Neural-network predictions for possibly hypothetical materials (not simulated directly)

We ran ML-r²SCAN with HSE06 band edges on the point defect Si<sub>P</sub> in InGaP<sub>2</sub> (indium gallium phosphide) (#115) (growth conditions giving the lowest defect formation energy) (remark: further charges may be stable) and found that its formation energy with the Fermi level at midgap is 0.82 eV.
We ran ML-r²SCAN with HSE06 band edges on the point defect H<sub>i</sub> in calcium stannate (#148) (growth conditions giving the lowest defect formation energy) (remark: further charges may be stable) and found that its formation energy with the Fermi level at midgap is 0.24 eV.
When Al on Zn's site in Y4MgZnPt2O12 (P-1) (in the growth that favours it most) is calculated with ML-r²SCAN with HSE06 band edges (remark: further charges may be stable), the formation energy with the Fermi level at midgap is 0.99 eV.
We ran ML-r²SCAN with HSE06 band edges on the point defect C<sub>H</sub> in C<sub>16</sub>H<sub>24</sub>O<sub>6</sub> (#2) (growth conditions giving the lowest defect formation energy) (remark: further charges may be stable) and found that its formation energy with the Fermi level at midgap is 1.95 eV.
We ran ML-r²SCAN+rVV10 with HSE06 band edges on the point defect Te<sub>Br</sub> in CaBr<sub>2</sub>·6H<sub>2</sub>O (#150) (growth conditions giving the lowest defect formation energy) (remark: further charges may be stable) and found that its formation energy with the Fermi level at midgap is 1.29 eV.
When the point defect O<sub>i</sub> in Sr<sub>3</sub>ZnPtO<sub>6</sub> (strontium zinc platinum oxide) (#167) (growth conditions giving the lowest defect formation energy) is calculated with ML-r²SCAN with HSE06 band edges (remark: further charges may be stable), the formation energy with the Fermi level at midgap is 1.96 eV.
We ran ML-r²SCAN with HSE06 band edges on the point defect Li<sub>Zn</sub> in NaZnP (sodium zinc phosphide) (#129) (growth conditions giving the lowest defect formation energy) (remark: further charges may be stable) and found that its formation energy with the Fermi level at midgap is -0.49 eV.
When the point defect H<sub>i</sub> in BaNaO<sub>9</sub>P<sub>3</sub> (#19) (growth conditions giving the lowest defect formation energy) is calculated with ML-r²SCAN with HSE06 band edges (remark: further charges may be stable), the formation energy with the Fermi level at midgap is 1.44 eV.